Surrogate-model predictions

rhombohedral Y₆WO₁₂ (11-20) with a cubic barium selenide (100) overlayer
functional: estimated r2SCAN+rVV10
separation work: 0.89 J m-2

P4/mmm Ba2Nb5O9(001) on Im-3m Ir3Ge7(100)
functional: estimated r2SCAN+rVV10
separation work: 1.42 J m-2

hexagonal thallium indium disulfide (0001) with an α-Pt₂Si (112) overlayer
functional: estimated r2SCAN+rVV10
remark: this method failed a lab check: work of separation
separation work: 0.77 J m-2

tetragonal trinickel phosphide (110) with a bcc chromium (100) overlayer
functional: estimated r2SCAN+rVV10
separation work: 3.77 J m-2

hexagonal Hf₅Si₃ (0001) with a hexagonal ruthenium (0001) overlayer
functional: estimated r2SCAN+rVV10
separation work: 4.51 J m-2

Fm-3m InTe(100) on P42/mnm TiO2(110)
functional: estimated r2SCAN+rVV10
remark: this method failed a lab check: work of separation
separation work: 0.5 J m-2

cubic ScPtSb (110) with a cubic Li₂AgSb (110) overlayer
functional: estimated r2SCAN+rVV10
separation work: 2.02 J m-2

Pmn21 AgCu2PS4(010) on P-3m1 MgCl2(0001)
functional: estimated r2SCAN+rVV10
separation work: 0.23 J m-2

hexagonal indium nitride (11-20) with a hexagonal nickel arsenide (10-10) overlayer
functional: estimated r2SCAN+rVV10
remark: this method failed a lab check: work of separation
separation work: 1.5 J m-2

TaN-terminated tungsten carbide-type tantalum nitride (10−11) covered by strontium (111)
functional: estimated r2SCAN+rVV10
remark: this method has passed no lab check, and failed one on pairs that react
ideal work of separation (W_sep): 2.2 J m-2

trigonal palladium thiophosphate (0001) with a rhombohedral titanium(III) oxide (0001) overlayer
functional: estimated r2SCAN+rVV10
remark: this method failed a lab check: work of separation
separation work: 0.7 J m-2

tantalum(V) nitride (011) covered by ruthenium aluminide (110)
functional: estimated r2SCAN+rVV10
remark: this method failed its lab check
ideal work of separation (W_sep): 2.04 J m-2